Estimated by a model fitted to DFT

Task: estimate the ML-predicted HSE06 result for Ga on Hf's site next to Sb on Hf's site in HfZrO4 (space group Pc) (an ordered alloy).
Answer: binding energy (positive if they attract) (Ga_Hf(-1) + Sb_Hf(+1) → Ga_Hf–Sb_Hf(0)) 0.36 eV

Task: estimate the ML-estimated HSE06 result for the first-neighbour pair formed by Sn occupying one W site and the Y_W substitutional defect in bulk 2H-WS2.
Answer: binding energy for Sn_W(0) + Y_W(0) → Sn_W–Y_W(0) 0.47 eV

Q: What does surrogate HSE06 give for the Bi_Ge-Mg_Ge complex in diamond-cubic Ge?
A: The binding energy with the Fermi level at the conduction band's bottom is 0.83 eV.

Task: estimate the ML-predicted HSE06 result for the first-neighbour pair formed by C at a site normally held by O and Mo substituting for Hf in monoclinic HfO2.
Answer: stabilization energy of the pair in C_O(-2) + Mo_Hf(-1) → C_O–Mo_Hf(-3) -0.19 eV